Surrogate-model predictions

Task: estimate the estimated DFT-r2SCAN result for N<sub>i</sub> diffusion in zircon-type HfSiO<sub>4</sub> (charge state +1).
Answer: migration barrier 1.8 eV

Q: What does surrogate DFT-r2SCAN give for Hf<sub>i</sub> diffusion in zinc-blende ZnTe (charge state +2)?
A: The migration barrier is 1.46 eV.

Q: What does estimated DFT-r2SCAN give for Pt<sub>i</sub> diffusion in zircon-type ZrSiO<sub>4</sub> (charge state 0)?
A: The migration barrier is 0.33 eV.

Q: What does ML-estimated DFT-r2SCAN give for Ga<sub>i</sub> diffusion in zinc-blende ZnSe (charge state +1)?
A: The migration barrier is 0.96 eV.

Q: What does surrogate DFT-r2SCAN give for vacancy-mediated Ru diffusion on the Ge sublattice in diamond-cubic Ge (charge state 0)?
A: The migration barrier is 1.53 eV.

Task: estimate the ML-estimated DFT-r2SCAN result for vacancy-mediated Nb diffusion on the Zr sublattice in tetragonal ZrO<sub>2</sub> (charge state -3).
Answer: migration barrier 3.37 eV

Q: What does surrogate DFT-r2SCAN give for Ca<sub>i</sub> diffusion in zinc-blende GaP (charge state +2)?
A: The migration barrier is 1.45 eV.

Task: estimate the surrogate DFT-r2SCAN result for Cu migration by the interstitial mechanism in HfZrO4 in Pc (ordered ferroelectric, charge 0).
Answer: migration barrier 1.36 eV

Q: What does ML-estimated DFT-r2SCAN give for interstitial vanadium diffusion in rhombohedral YOF (charge state +2)?
A: The migration barrier is 2.24 eV.

Q: What does surrogate DFT-r2SCAN give for vacancy-mediated Ga diffusion on the Ge sublattice in rutile GeO<sub>2</sub> (charge state -5)?
A: The migration barrier is 2.51 eV.

Task: estimate the ML-estimated DFT-r2SCAN result for Cr migration by the interstitial mechanism in TiO2 in I41/amd (anatase, charge +4).
Answer: migration barrier 1.34 eV

Q: What does ML-DFT-r2SCAN give for Cu<sub>i</sub> diffusion in α-quartz SiO<sub>2</sub> (charge state -1)?
A: The migration barrier is 0.24 eV.

Q: What does ML-predicted DFT-r2SCAN give for Ga migration by the interstitial mechanism in CaF2 in Fm-3m (fluorite-type, charge +1)?
A: The migration barrier is 1.15 eV.

Q: What does surrogate DFT-r2SCAN give for Si migration by the vacancy mechanism in TaC in Fm-3m (rock-salt, on Ta's site, paired with a vacancy of Ta)?
A: The migration barrier is 4.53 eV.

Task: estimate the ML-predicted DFT-r2SCAN result for Be<sub>i</sub> diffusion in zinc-blende GaSb (charge state +2).
Answer: migration barrier 0.51 eV

Q: What does ML-estimated DFT-r2SCAN give for vacancy-mediated N diffusion on the O sublattice in monoclinic HfO<sub>2</sub> (charge state +1)?
A: The migration barrier is 2.25 eV.